Rough figures, taken from calculations and perturbed at random

According to approximate HSE06, O on P's site next to Zn on In's site in cubic InP (F-43m) has a neutral-state association energy of 2.39 eV.

According to approximate HSE06, vacancy-mediated In diffusion in Ge (Fd-3m) (diamond-cubic, on Ge's site, paired with a vacancy of Ge, charge -1) (remark: At the lowest form or the saddle a carrier is only weakly bound, and spreads over much of the supercell) has an energy barrier for diffusion (excluding formation) (in all three dimensions) of 1.34 eV.

At the approximate HSE06 level, C on N's site next to P on Si's site in β-Si3N4 (P63/m) shows a binding energy when E_F lies at the valence band's top of -0.67 eV.

At the approximate HSE06 level, B at a Si site next to substitutional Sc on the Si sublattice in 4H-SiC (P63mc) (remark: at or just beyond a band edge in HSE06) shows a location of ε(+1/0) above the valence band edge of 0.1 eV.

According to approximate HSE06, the 1NN complex of C on the O sublattice with substitutional Ti on the Hf site in polar orthorhombic HfO2 has a thermodynamic charge transition level (-2/-3) from the valence band of 4.8 eV.

At the approximate HSE06 level, Mo at an In site in bixbyite In2O3 shows a thermodynamic +3/+2 level above the valence band of 2.04 eV.

According to approximate HSE06, the B monovacancy directly beside an empty N lattice site in c-BN has a transition level above valence band (-1/-2) of 3.22 eV.

According to approximate HSE06, a nearest-neighbor pair of a K_i interstitial and Ge in place of one Si atom in α-quartz SiO2 (remark: the host may rearrange around Ge_Si–K_i(-1)) has a +1/-1 level relative to the VBM of 4.82 eV.